ML-DFT (r2SCAN) predicts that LaYZrCo4 in Immm has a density of states at the Fermi energy of 0.485 per eV per atom. ML-DFT (r2SCAN) predicts that CaAlIn5Pd in Immm has a density of states at the Fermi energy of 0.311 per eV per atom. ML-DFT (r2SCAN) gives SrHf6GaNi3Ge3 in P1 a density of states at the Fermi energy of 0.537 per eV per atom. ML-DFT (r2SCAN) predicts that SrPdSn in I41md has a density of states at the Fermi energy of 0.405 per eV per atom. ML-DFT (r2SCAN) predicts that Zr3Fe2Co6P8N4 in Pm has a density of states at the Fermi energy of 0.263 per eV per atom. ML-DFT (r2SCAN) gives Ge2RhAl in P4/mmm a density of states at the Fermi energy of 0.330 per eV per atom. ML-DFT (r2SCAN) gives Sc6SiAg5 in Immm a density of states at the Fermi energy of 0.694 per eV per atom. ML-DFT (r2SCAN) predicts that IrPtZnAl in P4mm has a density of states at the Fermi energy of 0.209 per eV per atom.